Surrogate-model predictions

Ca(001) on Ga2O3(0001) (corundum structure) / surrogate r2SCAN+rVV10 (remark: this method failed a lab check: a work of adhesion's change between two substrates) / work of interfacial separation per unit area: 2.6 J m-2
Mg(0001)/Ca$_4$As$_2$O(101) interface / surrogate r2SCAN+rVV10 (remark: this method failed a lab check: work of separation) / interface separation energy: 0.8 J m-2
Se(10$\bar{1}$0)/ZnSnP$_2$(110) interface / surrogate r2SCAN+rVV10 / interface separation energy: 0.4 J m-2
BaS(100)/Sr$_3$SiO(010) interface / surrogate r2SCAN+rVV10 / interface separation energy: 0.6 J m-2
Fm-3m HoAs(100) on F-43m DyNiSb(100) / surrogate r2SCAN+rVV10 (remark: this method failed a lab check: work of separation) / interface separation energy: 1.6 J m-2
SrTl(100)/TiH$_2$(101) interface / surrogate r2SCAN+rVV10 / interface separation energy: 1.2 J m-2
Fm-3m Ir(110) on Pmmn Cu3Al(001) / surrogate r2SCAN+rVV10 / interface separation energy: 4.4 J m-2
Y$_2$BiO$_2$(101)/Pm(0001) interface / surrogate r2SCAN+rVV10 / interface separation energy: 1.7 J m-2
Na(110) on TiSi(001) (FeB structure) / surrogate r2SCAN+rVV10 (remark: this method has passed no lab check, and failed one on pairs that react) / work of interfacial separation per unit area: 1 J m-2
Fm-3m Co(111) on Cmc21 WP2(010) / surrogate r2SCAN+rVV10 / interface separation energy: 2.8 J m-2
Te(10$\bar{1}$0)/triclinic HfZrO$_4$(110) [baddeleyite (110)] interface / surrogate r2SCAN+rVV10 / interface separation energy: 0.4 J m-2
Hf$_5$Ge$_3$(0001)/Ni$_3$N(0001) interface / surrogate r2SCAN+rVV10 / interface separation energy: 4.6 J m-2
Dy$_2$O$_3$(110)/Rb$_2$Te(110) interface / surrogate r2SCAN+rVV10 / interface separation energy: 0.6 J m-2
ScNi$_2$(100)/NaYS$_2$(0001) interface / surrogate r2SCAN+rVV10 (remark: this method failed a lab check: work of separation) / interface separation energy: 1.2 J m-2
MoC(10$\bar{1}$0)/SrTl(110) interface / surrogate r2SCAN+rVV10 / interface separation energy: 2.5 J m-2
Cu(110)/trigonal GeO$_2$(10$\bar{1}$0) interface / surrogate r2SCAN+rVV10 (remark: this method failed a lab check: work of separation) / interface separation energy: 2.1 J m-2
YNi$_2$(100)/Na(110) interface / surrogate r2SCAN+rVV10 / interface separation energy: 1.2 J m-2
RuAl(100)/Ti$_4$O$_5$(001) interface / surrogate r2SCAN+rVV10 / interface separation energy: 4.1 J m-2
Mg$_3$Nb$_6$O$_{11}$(01$\bar{1}$2)/LiI(100) interface / surrogate r2SCAN+rVV10 / interface separation energy: 0.8 J m-2
Fm-3m MgS(100) on P-3m1 CaCd2As2(0001) / surrogate r2SCAN+rVV10 / interface separation energy: 0.6 J m-2
P-62m TaN(11-20) on Pm-3m TaIr3(110) / surrogate r2SCAN+rVV10 / interface separation energy: 3.4 J m-2
WSi$_2$(101)/AuZn(110) interface / surrogate r2SCAN+rVV10 / interface separation energy: 2.5 J m-2
SrPd$_5$(10$\bar{1}$0)/HfGeO$_4$(001) interface / surrogate r2SCAN+rVV10 (remark: this method failed a lab check: work of separation) / interface separation energy: 1.3 J m-2
P42/mnm MgF2(101) on Pbcn AlTaO4(001) / surrogate r2SCAN+rVV10 / interface separation energy: 2.2 J m-2
Sb$_2$Te(0001)/Ir$_3$Si(001) interface / surrogate r2SCAN+rVV10 / interface separation energy: 2.6 J m-2
monoclinic MoO$_2$(010)/Be(0001) interface / surrogate r2SCAN+rVV10 / interface separation energy: 3.1 J m-2
CuAu(101) on B-ended HfB$_2$(0001) (aluminium diboride structure) / surrogate r2SCAN+rVV10 (remark: this method has passed no lab check, and failed one on pairs that react) / work of interfacial separation per unit area: 3.3 J m-2
Li(100)/LaZn(110) interface / surrogate r2SCAN+rVV10 / interface separation energy: 1.1 J m-2
Pb(111)/AgGaTe$_2$(101) interface / surrogate r2SCAN+rVV10 (remark: this method failed a lab check: work of separation) / interface separation energy: 0.7 J m-2
Cu$_3$Sn(001)/BaMoO$_3$(110) interface / surrogate r2SCAN+rVV10 / interface separation energy: 0.8 J m-2
P63/mmc Sm(0001) on I4/mcm Cr5B3(101) / surrogate r2SCAN+rVV10 / interface separation energy: 3.9 J m-2
P-6m2 MoP(0001) on Pm-3m HoRh(110) / surrogate r2SCAN+rVV10 / interface separation energy: 3.8 J m-2